Wherever a method is named below, the value is a machine-learned estimate of what it would give, not a calculation or measurement. Some random noise has been added.

Applied to the complex formed by substitutional calcium on the germanium site and chlorine in an interstitial position in rutile GeO2, estimated HSE gives the E_bind (> 0 is attractive) for neutral defects as 2.69 eV.
Modelling Ni2Si(210) (Co2Si structure) covered first with 7.3 atoms/nm² of Cr and then with Ag(111) (remark: this method has passed no lab check, and failed one on pairs that react) with estimated r²SCAN+rVV10, one finds that the relaxed separation energy per unit area is about 2.4 J/m².
Within estimated HSE, the pairing energy (positive = bound) for neutral defects for an Au-for-Si substitution adjacent to an O-for-Si substitution in zinc-blende SiGe (chemically ordered alloy) comes to about 0.9 eV.
The estimated HSE result for the pair binding energy (neutral defects, positive = bound) of the Ta_Be-Se_O complex in wurtzite BeO (P63mc) is 0.29 eV.
[estimated HSE] The binding energy (positive if they attract) (between neutral defects) for the Cr-Zr pair (Cr_Si–Zr_i) in Si (elemental silicon) is 2.4 eV.
Property: pairing energy (energy cost of separating the pair) for neutral pair from neutral constituents; system: the Cu–O complex (CuSi–OGe) in zinc-blende Si0.5Ge0.5 (alloy in an ordered configuration); estimated HSE value: about 1.7 eV.
For a system consisting of a vacancy of O next to interstitial W in cubic Sc2O3 (Ia-3), the estimated HSE E_bind (positive = bound) for neutral pair from neutral constituents is about 1.1 eV.
In this work, the binding energy (positive if they attract) (between neutral defects) for substitutional Be on the Ge site adjacent to an interstitial vanadium atom in zinc-blende Si0.5Ge0.5 (alloy with ordered site occupancy) at the estimated HSE level is 1.8 eV.
For the Te–Si complex (TeGe–SiGe) in diamond-cubic germanium (Fd$\bar{3}$m), the binding energy (positive if they attract) (between neutral defects) expected from estimated HSE is 0.3 eV.
The estimated r²SCAN prediction for the segregation energy (energy change on moving the dopant from inside the semiconductor to its most stable interface site) of a single Cl interstitial at an interface site in the HfGa3 (relaxed from COD 1522705)/Si(110) stack (remark: an idealized interface) is -4.0 eV.
For a pair made of interstitial Ta and Mo at a substitutional site (Taᵢ–Mo(Si)) in Si, the estimated HSE binding energy (positive if they attract) (between neutral defects) is 2.44 eV.
The estimated r²SCAN number for the segregation energy (minimum dopant energy over interface sites minus its energy within the semiconductor) of Zn on the Si sublattice at the CaPb3 (relaxed from COD 5910096)/Si(100) interface (remark: an idealized interface) is -2.0 eV.
The value we adopt for the estimated HSE pair binding energy for neutral pair from neutral constituents (energy cost of separating the pair) of F on O's site next to In on Sc's site in cubic Sc2O3 (Ia-3) is 1.1 eV.
Estimated r²SCAN+rVV10 interfacial work of separation (both surfaces relaxed, impurity retained by the one that binds it more strongly) for the Bi(0001)/V-terminated VB2(0001) (aluminium diboride structure) junction incorporating Cr at a coverage of 0.43 ML (remark: this method has passed no lab check, and failed one on pairs that react): 2.1 J/m².
The short answer is that the estimated r²SCAN interfacial work of separation for an interface holding F at a dose of 1.4e15 cm^-2 between Au(001) and Li2SiO3(100) (lithium metasilicate structure) (remark: not checked against measurements) is 0.14 J/m².
Estimated HSE E$_{bind}$ (neutral defects, isolated defects minus complex) for Ga on Mg's site next to Zn on Mg's site in MgO (Fm-3m): about 1.5 eV.
